Machine-learning estimates, not calculations

| compound | space group | system | method | remark | result |
|---|---|---|---|---|---|
| 3C-CSi | - | H–K defect pair (Hᵢ–Kᵢ) | ML-predicted DFT-HSE06 | shallow levels aren't counted | transition level below conduction band (+2/0) 0.96 eV |
| Si | - | Sc–Zn defect pair (Sc_Si–Zn_Si) | estimated DFT-HSE06 | shallow levels aren't counted | transition level below conduction band (0/-1) 0.62 eV |
| θ-Al₂O₃ | - | Ga–Co defect pair (Ga_Al–Coᵢ) | ML-estimated DFT-HSE06 | shallow levels aren't counted | transition level below conduction band (+2/+1) 4.2 eV |
| monoclinic O₂Zr | P2₁/c, no. 14 | vacancy–C defect pair (V_O–Cᵢ) | surrogate DFT-HSE06 | shallow levels aren't counted | transition level below conduction band (+6/+4) 3.17 eV |
| OZn | - | Cd–Mn defect pair (Cd_Zn–Mnᵢ) | ML-DFT-HSE06 | shallow levels aren't counted | transition level below conduction band (+3/+2) 1.99 eV |
| monoclinic Ga₂O₃ | - | In–Co defect pair (In_Ga–Coᵢ) | estimated DFT-HSE06 | shallow levels aren't counted | transition level below conduction band (+2/+1) 1.7 eV |